Machine-learning estimates, not calculations

- P6₃/mcm Zr₅Al₃C(0001) with a Pm3̄m LuPd(111) overlayer: ML-r2SCAN+rVV10 interfacial work of separation 3.82 J/m2
- Pnma ScAlO₃(001) with an Ia3̄ In₂O₃(110) overlayer: ML-r2SCAN+rVV10 interfacial work of separation 2 J/m2
- Pnma SrRuO₃(010) with a P4/mmm MnGa(001) overlayer: ML-r2SCAN+rVV10 interfacial work of separation 4.99 J/m2
- P-3m1 Co2AlSi2(0001) on Pm-3m TmAu(111): ML-r2SCAN+rVV10 interfacial work of separation 2.86 J/m2
- Fddd TiSi₂(001) with a Fd3̄m LaPt₂(111) overlayer: ML-r2SCAN+rVV10 interfacial work of separation 3.05 J/m2
- Pm3̄m LaZn(110) with a Fd3̄m LaNi₂(110) overlayer: ML-r2SCAN+rVV10 interfacial work of separation 2.3 J/m2
- I4/mmm Pt₂Si(100) with an Im3̄m V(110) overlayer: ML-r2SCAN+rVV10 interfacial work of separation 4.72 J/m2
- P6₃/mmc Tc(0001) with a Pm3̄m ThRh₃(100) overlayer: ML-r2SCAN+rVV10 interfacial work of separation 4.76 J/m2
- Fm-3m Al(111) on P6222 NbSi2(0001): ML-r2SCAN+rVV10 interfacial work of separation 3.01 J/m2
- P4/nmm ThOS(001) with a Fm3̄m ScAs(100) overlayer: ML-r2SCAN+rVV10 (remark: this method failed a lab check: work of separation) interfacial work of separation 1.43 J/m2
- P63/mmc Ti2AlN(0001) on Fm-3m ThN(111): ML-r2SCAN+rVV10 interfacial work of separation 3.85 J/m2
- Fm3̄m BaF₂(111) with a Pnma Cr₃C(010) overlayer: ML-r2SCAN+rVV10 (remark: this method failed a lab check: work of separation) interfacial work of separation 1.07 J/m2
- P2₁/m Ta₂Se₃(101̄) with a Fm3̄m TaC(100) overlayer: ML-r2SCAN+rVV10 interfacial work of separation 0.87 J/m2
- Fm-3m HfN(100) on P4/nmm LaOF(001): ML-r2SCAN+rVV10 (remark: this method failed a lab check: work of separation) interfacial work of separation 1.54 J/m2
- I4/m Nb₅Te₄(110) with a Fdd2 Y₃Ge₅(010) overlayer: ML-r2SCAN+rVV10 interfacial work of separation 1.09 J/m2
- P6₃/mmc Sr(101̄1) with a P6̄m2 LiPd(0001) overlayer: ML-r2SCAN+rVV10 interfacial work of separation 2.41 J/m2
- P6/mmm ZrB₂(0001) with a Fm3̄m Ag(100) overlayer: ML-r2SCAN+rVV10 interfacial work of separation 3.21 J/m2
- Pm-3m ZrRu(100) on Pnma PdSi(011): ML-r2SCAN+rVV10 interfacial work of separation 4.27 J/m2
- P3̄m1 Nd₂O₂Se(0001) with a Fm3̄m Cu(110) overlayer: ML-r2SCAN+rVV10 (remark: this method failed a lab check: work of separation) interfacial work of separation 1.34 J/m2
- Pm3̄m ScPt₃(100) with a Fm3̄m Ni(111) overlayer: ML-r2SCAN+rVV10 interfacial work of separation 4.04 J/m2
- Pnma ScAlO₃(100) with a R3̄c AlF₃(112̄0) overlayer: ML-r2SCAN+rVV10 interfacial work of separation 1.39 J/m2
- Ibam V₆Si₅(010) with an I4/mmm TiGa₃(101) overlayer: ML-r2SCAN+rVV10 interfacial work of separation 3.34 J/m2
- Im3̄m Na(100) with an I4/mmm In(101) overlayer: ML-r2SCAN+rVV10 interfacial work of separation 0.84 J/m2
- P42/mmc PtS(110) on P41212 TeO2(101): ML-r2SCAN+rVV10 interfacial work of separation 0.68 J/m2